Machine-learning estimates, not calculations

At the ML-HSE06 level, a complex of Na occupying one Al site and substitutional Fe on the Al site at nearest-neighbour separation in α-Al2O3 shows a charge-neutral pair binding energy of 1.33 eV.